# Approximate values from a learned model for known or invented materials (not calculations)

ML-r2SCAN+U gives monoclinic yttrium orthoscandate (space group No. 15) an electron effective mass of 1.88 electron masses. ML-HSE06 with spin-orbit coupling where it matters, over all directions gives tetragonal Be₂Sc₂MgSe₂S₄ (space group No. 131) (carriers: electrons) an electron effective mass of 0.52 electron masses. ML-r2SCAN gives rhombohedral ScLiSeS (space group No. 160) an electron effective mass of 0.63 electron masses. ML-r2SCAN gives monoclinic calcium lanthanum vanadium oxide Ca₃LaV₃O₁₂ (space group No. 8) an electron effective mass of 5.6 electron masses. ML-r2SCAN+rVV10 predicts that monoclinic CuNbO₅C (space group No. 4) has an electron effective mass of 2.50 electron masses. ML-r2SCAN predicts that orthorhombic calcium borohydride borate (space group No. 36) has an electron effective mass of 0.99 electron masses. ML-r2SCAN+rVV10 predicts that triclinic HfCu₈Si₃S₁₂ (space group No. 1) has an electron effective mass of 1.21 electron masses. ML-r2SCAN gives monoclinic Nb₃O₇F (space group No. 8) an electron effective mass of 0.86 electron masses. ML-r2SCAN gives triclinic hafnium niobium oxide HfNb₂O₇ (space group No. 2) an electron effective mass of 1.52 electron masses. ML-r2SCAN predicts that monoclinic V₂FeSe₂S₂ (space group No. 12) has an electron effective mass of 2.51 electron masses. ML-r2SCAN+U predicts that Li2TlMnO4 (space group P2/m) has an electron effective mass of 0.79 electron masses. ML-r2SCAN+rVV10 predicts that Mg5Mo2H3O3F19 (space group P-3m1) has an electron effective mass of 20.1 electron masses. ML-r2SCAN+rVV10 predicts that monoclinic barium lanthanum sulfide Ba₉La₂S₁₂ (space group No. 12) has an electron effective mass of 0.55 electron masses. ML-r2SCAN+rVV10 predicts that monoclinic barium cerium fluoride Ba₂CeF₈ (space group No. 4) has an electron effective mass of 48 electron masses. ML-r2SCAN+rVV10 predicts that triclinic lanthanum terbium rhenium oxide La₃Tb₂Re₁₅O₆₀ (space group No. 1) has an electron effective mass of 10.1 electron masses. ML-r2SCAN predicts that LaY3Nb4N8O4 (space group P3m1) has an electron effective mass of 0.76 electron masses. ML-r2SCAN predicts that monoclinic YHOTe (space group No. 9) has an electron effective mass of 1.14 electron masses. ML-r2SCAN predicts that triclinic Zn₄Ca₃Si₃Sb₂O₁₈ (space group No. 2) has an electron effective mass of 0.45 electron masses. ML-r2SCAN predicts that tetragonal ZnLi₂Si₃O₂F₁₃ (space group No. 123) has an electron effective mass of 12.0 electron masses. ML-r2SCAN+U predicts that triclinic NiFeV₃Mn₃O₁₄ (space group No. 1) has an electron effective mass of 4.0 electron masses. ML-r2SCAN+U+rVV10 gives orthorhombic FeNa₆Br₆Cl₂ (space group No. 40) an electron effective mass of 28 electron masses. ML-r2SCAN+rVV10 predicts that rhombohedral lithium gadolinium oxide LiGdO₃ (space group No. 148) has an electron effective mass of 3.2 electron masses. ML-HSE06 with spin-orbit coupling where it matters, over all directions gives monoclinic magnesium zinc mercury selenide Mg₃ZnHg₂Se₆ (space group No. 4) an electron effective mass of 0.179 electron masses. ML-r2SCAN+rVV10 predicts that P14H10MnN6Ni (space group C2/m) has an electron effective mass of 4.1 electron masses.